Estimated by a model fitted to DFT

P63/mcm Ta5N6(0001) on Pnma Ni3B(010)
functional: estimated r2SCAN+rVV10
ideal work of separation (W_sep): 4.5 J/m^2

orthorhombic TlF(100) covered by monoclinic Ta6S(100)
functional: estimated r2SCAN+rVV10
remark: this method failed a lab check: work of separation
ideal work of separation (W_sep): 0.7 J/m^2

cubic HoAuSn(110) covered by tetragonal BaHBr(001)
functional: estimated r2SCAN+rVV10
ideal work of separation (W_sep): 0.6 J/m^2

P-3m1 PtTe2(0001) on I41/a SrAu2O4(100)
functional: estimated r2SCAN+rVV10
remark: this method failed a lab check: work of separation
ideal work of separation (W_sep): 1.2 J/m^2

cubic TmAu(100) covered by cubic Mo3Ge(100)
functional: estimated r2SCAN+rVV10
ideal work of separation (W_sep): 3.8 J/m^2

monoclinic InNbO4(010) covered by hexagonal LiO(0001)
functional: estimated r2SCAN+rVV10
ideal work of separation (W_sep): 0.9 J/m^2

rhombohedral Ba2NF(10-14) covered by cubic HfRu(111)
functional: estimated r2SCAN+rVV10
remark: this method failed a lab check: work of separation
ideal work of separation (W_sep): 1.9 J/m^2

tetragonal CoPt(100) covered by cubic LuMg(110)
functional: estimated r2SCAN+rVV10
ideal work of separation (W_sep): 4.6 J/m^2

P63/mmc MnBi(10-10) on Pm-3m BaSnO3(100)
functional: estimated r2SCAN+rVV10
remark: this method failed a lab check: work of separation
ideal work of separation (W_sep): 1 J/m^2

cubic V3Sb(110) covered by cubic RuAl(100)
functional: estimated r2SCAN+rVV10
ideal work of separation (W_sep): 6.9 J/m^2

orthorhombic MgTe2O5(110) covered by tetragonal RuO2(110)
functional: estimated r2SCAN+rVV10
remark: this method failed a lab check: work of separation
ideal work of separation (W_sep): 0.8 J/m^2

R-3m Ge4As2Te7(0001) on P-3m1 HfS2(0001)
functional: estimated r2SCAN+rVV10
ideal work of separation (W_sep): 0.3 J/m^2

Pm-3m HoHg(110) on P-1 CaGe2O5(10-1)
functional: estimated r2SCAN+rVV10
remark: this method failed a lab check: work of separation
ideal work of separation (W_sep): 2.8 J/m^2

rhombohedral Ba2NF(10-14) covered by tetragonal Gd2BiO2(001)
functional: estimated r2SCAN+rVV10
remark: this method failed a lab check: work of separation
ideal work of separation (W_sep): 1.8 J/m^2

trigonal CaZn2As2(10-11) covered by cubic Ge(100)
functional: estimated r2SCAN+rVV10
ideal work of separation (W_sep): 0.9 J/m^2

Pt3Sn(111) on Ga-ended Ti2GaC(0001) (211 MAX structure)
functional: estimated r2SCAN+rVV10
remark: this method has passed no lab check, and failed one on pairs that react
separation work: 3.2 J/m^2

cubic MgO(100) covered by tetragonal BaNb4O6(001)
functional: estimated r2SCAN+rVV10
remark: this method failed a lab check: work of separation
ideal work of separation (W_sep): 1.9 J/m^2

tetragonal NbAs(001) covered by tetragonal Ta2Ni(101)
functional: estimated r2SCAN+rVV10
ideal work of separation (W_sep): 4.9 J/m^2

cubic HfB12(100) covered by tetragonal MnIr(110)
functional: estimated r2SCAN+rVV10
ideal work of separation (W_sep): 4.9 J/m^2

R32 Ni3S2(01-12) on P63/mmc Cr2AlC(10-10)
functional: estimated r2SCAN+rVV10
ideal work of separation (W_sep): 2.5 J/m^2

orthorhombic MgGeN2(100) covered by hexagonal Sr(10-11)
functional: estimated r2SCAN+rVV10
remark: this method failed a lab check: work of separation
ideal work of separation (W_sep): 2.1 J/m^2

Im-3m Nb(110) on I-42m Zr3GeO8(101)
functional: estimated r2SCAN+rVV10
remark: this method failed a lab check: work of separation
ideal work of separation (W_sep): 2.5 J/m^2

CuPd(110) on YB6(111) (calcium hexaboride structure)
functional: estimated r2SCAN+rVV10
remark: this method has passed no lab check, and failed one on pairs that react
separation work: 2.6 J/m^2

Cu3Au(111)/MgB2(10−11)
functional: estimated r2SCAN+rVV10
remark: this method has passed no lab check, and failed one on pairs that react
separation work: 2.7 J/m^2

Rh(111)/LiGaO2(100)
functional: estimated r2SCAN+rVV10
remark: this method failed a lab check: a work of adhesion's change between two substrates
separation work: 2.1 J/m^2

P4/mmm NbIr(101) on Cmcm TaB(010)
functional: estimated r2SCAN+rVV10
ideal work of separation (W_sep): 5.2 J/m^2

cubic Co2MnSi(110) covered by orthorhombic ZrGe2(021)
functional: estimated r2SCAN+rVV10
ideal work of separation (W_sep): 2.8 J/m^2

hexagonal AuSn(10-11) covered by orthorhombic Nb3B4(101)
functional: estimated r2SCAN+rVV10
ideal work of separation (W_sep): 2.8 J/m^2

tetragonal Ni3P(110) covered by orthorhombic TaNi3(100)
functional: estimated r2SCAN+rVV10
ideal work of separation (W_sep): 3.8 J/m^2

cubic SnTe(111) covered by orthorhombic Pt3Ge2(101)
functional: estimated r2SCAN+rVV10
remark: this method failed a lab check: work of separation
ideal work of separation (W_sep): 1 J/m^2

monoclinic InTaO4(010) covered by orthorhombic ZrO2(100)
functional: estimated r2SCAN+rVV10
ideal work of separation (W_sep): 2.5 J/m^2

P63/mmc Ti(0001) on Fm-3m LaP(100)
functional: estimated r2SCAN+rVV10
remark: this method failed a lab check: work of separation
ideal work of separation (W_sep): 2.4 J/m^2